Neither calculated nor measured, every value below is a machine-learned model's estimate of what the named method would find. Some random noise has been added.

The ML-estimated DFT (r2SCAN) result for the interfacial segregation energy (energy at the preferred interface site, taking the semiconductor interior as zero) of interstitial scandium at the interface between YPd3 and germanium (001) (remark: an idealized interface) is -1.4 eV.
ML-estimated DFT (r2SCAN) | an extra tantalum atom between lattice sites sitting between the Sr5Ge3 film and the germanium (110) surface (remark: an idealized interface) | interfacial segregation energy (energy at the preferred interface site, taking the semiconductor interior as zero) | -2.3 eV
Entry for the ZrAg/silicon (001) heterointerface hosting the Sn_Si substitutional defect (remark: an idealized interface): ML-estimated DFT (r2SCAN) segregation energy (final minus initial energy as the dopant leaves the semiconductor interior for the best interface site) = -0.56 eV.
The ML-estimated DFT (r2SCAN) segregation energy (best interface site versus semiconductor bulk, negative values favour pile-up) for aluminum at an interstitial site at the junction of Sc3Si5 (AlB2 type with ordered vacancies) and SiGe (110) (remark: an idealized interface) is -2.62 eV.
Method: ML-estimated DFT (r2SCAN); property: dopant segregation energy; structure: silver at an interstitial site at the SiGe (001) face beneath a layer of Y3Si5 (AlB2 type with ordered vacancies) (remark: an idealized interface); value: -2.5 eV.
For the niobium trialuminide (D022)/silicon (111) heterointerface hosting one carbon atom in an interstitial position (remark: an idealized interface), ML-estimated DFT (r2SCAN) gives the solute segregation energy (energy with the dopant at its preferred interface site less that with it in the semiconductor) as -2.9 eV.
With the ML-estimated DFT (r2SCAN) functional, the interface segregation energy (lowest-energy interface site minus semiconductor bulk site) for the indium-on-Ge substitution in the interfacial region of a-Lu0.8Nb0.2O1.7/germanium (001) (remark: an idealized interface; a learned potential made the glass) works out to -0.9 eV.
As for substitutional magnesium at the interface that SiGe (001) forms with TiPdGe (remark: an idealized interface), the segregation energy (energy change on moving the dopant from inside the semiconductor to its most stable interface site) with ML-estimated DFT (r2SCAN) comes out at -1.5 eV.
Our ML-estimated DFT (r2SCAN) estimate of the segregation energy per dopant atom for the magnesium-on-Ge substitution at the plane of contact between CaGe (CrB type) and germanium (110) (remark: an idealized interface) is -0.9 eV.
Question: For interstitial gold where nickel germanide (MnP type) meets silicon (001) (remark: an idealized interface), what is the dopant segregation energy (positive if the dopant prefers the semiconductor interior to every interface site) in ML-estimated DFT (r2SCAN)? Answer: about -2.6 eV.
System: the Sn_Ge substitutional defect at the interface that germanium (110) forms with Hf3Ge2 (U3Si2 type) (remark: an idealized interface); functional: ML-estimated DFT (r2SCAN); segregation energy: -0.3 eV.
The predicted dopant segregation energy for one scandium atom in an interstitial position at the rhodium (fcc)/silicon (111) interface (remark: an idealized interface), using ML-estimated DFT (r2SCAN), is -3.22 eV.
For boron substituting for Ge in the interfacial region of PtPb4 (relaxed from COD 1539051)/germanium (111) (remark: an idealized interface), we find the ML-estimated DFT (r2SCAN) bulk-to-interface transfer energy (dopant energy at the best interface site minus that in the semiconductor) to be -0.1 eV.
With exchange and correlation described by ML-estimated DFT (r2SCAN), the dopant segregation energy (best interface site relative to the semiconductor interior, negative if the interface is preferred) for a-Zr0.9Y0.1O1.95 on silicon (001) with the fluorine interstitial at the interface (remark: an idealized interface; a learned potential made the glass) is -2.8 eV.
With the ML-estimated DFT (r2SCAN) functional, the interface segregation energy (lowest-energy interface site minus semiconductor bulk site) for TaCr2 on silicon (111) with the antimony-on-Si substitution at the interface (remark: an idealized interface) works out to -0.8 eV.
Property: minimum segregation energy (interface minus semiconductor interior, at the most favourable site); system: the C_i defect in the interfacial region of rhodium/germanium (110) (remark: an idealized interface); ML-estimated DFT (r2SCAN) value: about -2.1 eV.
The ML-estimated DFT (r2SCAN) result for the segregation energy (best interface site versus semiconductor bulk, negative values favour pile-up) of boron substituting for Ge located at the germanium (001)/zirconium digermanide boundary (remark: an idealized interface) is about -0.6 eV.
